Estimates, from a fitted model

# ML-estimated energy gap [electronvolts]; ML-estimated Young's modulus [GPa]; ML-estimated bulk modulus [GPa]; ML-estimated thermal conductivity λ [W/(m K)]
Al2Ba3Cl2O5 is 5.64 80 68 1.85
Ca0.95Ag0.05GeO3 is 4.22 209 162 4.30
Ga2SiAg2Te6 is 1.34 43.2 33.1 0.69
OsSi3Sb3 is 0.76 141 94 4.45
Rb8VBi3O4 is 0.65 25.2 20.5 0.77
Ge0.2Sn0.8Se is 0.90 41.3 34.3 0.83
Rb2Zn3S4 (Ibam) is 3.85 48.8 34.3 1.45
Al1.7ZnIn0.3S4 is 3.40 106 86 2.61
InK is 0.67 20.1 17.2 1.28
H2C3Br0.96Cl0.04 is 2.72 11.3 9.1 2.54
Cd0.03Ga0.97Sb0.8Te0.2 is 0.82 74 55 6.8
Bi6MnBa4S14 is 1.21 49.0 37.0 0.67
IrAg2S3 is 0.81 60 77 1.13
HoYbS3 is 2.02 93 79 1.63
Ge0.34Pb0.66S is 1.29 49.2 39.7 0.56
Li2CuSn2.91Ge0.09S8 is 1.29 61 52 1.35
RbSbTe3O8 (P-1) is 3.66 50.0 33.8 1.27
Zn0.93Mg0.07Se is 2.75 71 63 6.4
Pb0.6Ba1.4SnTe5 is 0.52 34.4 25.0 0.405
Ba3V2S4O16 is 2.58 62 48.4 1.80
TlEuAsSe4 is 1.14 31.4 27.0 0.57
Al2BaSe4 is 4.19 46.4 31.9 1.41
Cs2SnBr3.86Cl2.14 is 3.43 14.1 10.4 0.54
Ce0.91Zr0.09O2 is 3.19 213 202 7.9
Ir0.469Tm0.201Se2 is 0.81 84 62 1.81
AgB2.82Al0.18P2S10 is 2.72 31.5 20.9 1.86
Zn2Mo2.7Se0.3O8 (P6_3mc) is 1.74 168 154 3.37
F2 is 6.13 8.9 4.01 2.33
InLiTe2O6 is 4.12 66 49.3 1.59
Zn0.9Mn0.1Se is 2.76 68 64 4.62
Na2SrSnI0.32O3.68 is 3.64 88 68 1.88
Nb4Ag2Se4O19 is 3.03 90 55 1.39